Estimated by a model fitted to DFT

crystal & symmetry & system & method & remark & result \\
\hline
zinc-blende GaAs & F-43m & complex of one Li atom in place of a host Ga atom and the Be_Ga substitutional defect at nearest-neighbour separation & ML-predicted HSE06 & shallow levels aren't counted & ε(0/-1) above the valence band maximum 0.1 eV \\
ferroelectric orthorhombic HfO2 & - & Be_i interstitial beside lutetium replacing a hafnium atom & surrogate HSE06 & - & binding energy associated with Lu_Hf(-1) + Be_i(-2) → Lu_Hf–Be_i(-3) 0.02 eV \\